Q: What does ML-r2SCAN+rVV10 with HSE06 band edges give for a vacant Al site in rhombohedral Al<sub>2</sub>S<sub>3</sub> (aluminum sulfide) [No. 166] (at the defect's most favorable μ limit) (remark: further charges may be stable)?
A: The ΔH<sub>f</sub> (E<sub>F</sub> = E<sub>VBM</sub> + E<sub>g</sub>/2) is 1.6 eV.

Task: estimate the ML-r2SCAN with HSE06 band edges result for H at an interstitial site in cubic Ba<sub>2</sub>RhSbO<sub>6</sub> [No. 225] (at the defect's most favorable μ limit) (remark: further charges may be stable).
Answer: ΔH<sub>f</sub> (E<sub>F</sub> = E<sub>VBM</sub> + E<sub>g</sub>/2) 0.7 eV

Q: What does ML-r2SCAN with HSE06 band edges give for a vacant S site in orthorhombic SrSnS<sub>2</sub> (strontium tin sulfide) [No. 26] (at the defect's most favorable μ limit) (remark: further charges may be stable)?
A: The ΔH<sub>f</sub> (E<sub>F</sub> = E<sub>VBM</sub> + E<sub>g</sub>/2) is 1.3 eV.

Q: What does ML-r2SCAN with HSE06 band edges give for a vacant Se site in orthorhombic Ba<sub>5</sub>Ga<sub>6</sub>B<sub>4</sub>Se<sub>25</sub> [No. 70] (at the defect's most favorable μ limit) (remark: further charges may be stable)?
A: The ΔH<sub>f</sub> (E<sub>F</sub> = E<sub>VBM</sub> + E<sub>g</sub>/2) is 0.6 eV.